This document contains no calculations or measurements, only machine-learned estimates of what each named method would give. Some random noise has been added.

If estimated HSE06 is used for an interstitial Ru atom adjacent to the Ce monovacancy in fluorite CeO2 (remark: all defects neutral), the resulting pairwise binding energy is about 5.3 eV.
The estimated HSE06 result for the neutral-pair binding energy (positive when the pair is more stable than its separate neutral parts) of Au at an interstitial site and a single Sc atom replacing Sn in adjacent positions in the SnO lattice is about 0.3 eV.
With the estimated HSE06 functional, the neutral-pair binding energy (positive when the pair is more stable than its separate neutral parts) for the H interstitial next to interstitial Na in GaAs (F-43m) works out to 1.1 eV.
System: Cu on the Ce sublattice paired with As substituting for O at nearest-neighbour distance in CeO2 (Fm-3m); functional: estimated HSE06; complex binding energy (sum of the two neutral formation energies minus that of the neutral pair): 3.68 eV.
